Estimates for ideal, clean interfaces

Q: What does ML-predicted r2SCAN+rVV10 give for rhombohedral NdAlO3(10-14) grown on fluorite-type HgF2(110)?
A: The work of separation is 2.3 J/m².

Task: estimate the ML-predicted r2SCAN+rVV10 result for rhombohedral TlErS2(0001) grown on cubic Ge(100).
Answer: work of separation 0.4 J/m²

Task: estimate the ML-predicted r2SCAN+rVV10 result for P-3m1 Ti2O(0001) on Cmcm HfSi2(010).
Answer: work of separation 5.1 J/m²

Task: estimate the ML-predicted r2SCAN+rVV10 result for hcp Lu(0001) grown on orthorhombic Sr3P4(100) (remark: this method failed a lab check: work of separation).
Answer: work of separation 2.3 J/m²

Q: What does ML-predicted r2SCAN+rVV10 give for orthorhombic CaTiO3(100) grown on rhombohedral ZnSnF6(01-12)?
A: The work of separation is 1.1 J/m².

Q: What does ML-predicted r2SCAN+rVV10 give for cubic Ba3SnO(100) grown on kesterite Cu2ZnSnS4(001) (remark: this method failed a lab check: work of separation)?
A: The work of separation is 2.3 J/m².

Q: What does ML-predicted r2SCAN+rVV10 give for orthorhombic Na3AgO2(110) grown on cubic SrF2(110)?
A: The work of separation is 1 J/m².

Q: What does ML-predicted r2SCAN+rVV10 give for monoclinic HfZrO4(001) [ferroelectric hafnia (100)] grown on hexagonal ZnO(10-10)?
A: The work of separation is 1.8 J/m².

Task: estimate the ML-predicted r2SCAN+rVV10 result for cubic TaIr3(100) grown on orthorhombic CrB(010).
Answer: work of separation 5.5 J/m²

Task: estimate the ML-predicted r2SCAN+rVV10 result for tetragonal Ta3B2(110) grown on tetragonal Ta2Ni(110).
Answer: work of separation 5.5 J/m²

Task: estimate the ML-predicted r2SCAN+rVV10 result for I41/amd ScPO4(100) on Fm-3m Li2Te(111).
Answer: work of separation 0.5 J/m²

Q: What does ML-predicted r2SCAN+rVV10 give for W(110) on WO3(001) (remark: this method failed a lab check: a work of adhesion's change between two substrates)?
A: The work of separation is 1.6 J/m².

Q: What does ML-predicted r2SCAN+rVV10 give for fcc Co(111) grown on cubic Si(111) (remark: this method failed a lab check: work of separation)?
A: The work of separation is 3.5 J/m².

Task: estimate the ML-predicted r2SCAN+rVV10 result for antifluorite Rh2P(111) grown on TiSi2(001) (Cmcm).
Answer: work of separation 3.2 J/m²

Q: What does ML-predicted r2SCAN+rVV10 give for tetragonal Zr2Si(101) grown on trigonal BeF2(10-10) (remark: this method failed a lab check: work of separation)?
A: The work of separation is 0.9 J/m².

Task: estimate the ML-predicted r2SCAN+rVV10 result for cubic LaSb(100) grown on rock-salt LiF(100) (remark: this method failed a lab check: work of separation).
Answer: work of separation 0.3 J/m²

Q: What does ML-predicted r2SCAN+rVV10 give for hexagonal NbN(10-12) grown on Pu2C3-type Y2C3(100)?
A: The work of separation is 3.6 J/m².

Task: estimate the ML-predicted r2SCAN+rVV10 result for cubic Mo3Ge(110) grown on α-Ga(111).
Answer: work of separation 4.3 J/m²

Task: estimate the ML-predicted r2SCAN+rVV10 result for hexagonal Tm(0001) grown on tetragonal CoSn2(100).
Answer: work of separation 2.9 J/m²

Task: estimate the ML-predicted r2SCAN+rVV10 result for fluorite-type PtIn2(111) grown on cubic Ba3SnO(111).
Answer: work of separation 1.6 J/m²

Q: What does ML-predicted r2SCAN+rVV10 give for L12 VRh3(110) grown on cubic SrTiO3(100) (remark: this method failed a lab check: work of separation)?
A: The work of separation is 2.5 J/m².

Q: What does ML-predicted r2SCAN+rVV10 give for Cd(0001) on BN(0001) (layered boron nitride structure) (remark: this method failed its lab check)?
A: The work of separation is 0.3 J/m².

Q: What does ML-predicted r2SCAN+rVV10 give for hexagonal Ta4AlC3(0001) grown on half-Heusler ZrCoBi(110) (remark: this method failed a lab check: work of separation)?
A: The work of separation is 3.5 J/m².

Task: estimate the ML-predicted r2SCAN+rVV10 result for P21/m ZrTe3(001) on I4/mcm Co2B(101).
Answer: work of separation 1.6 J/m²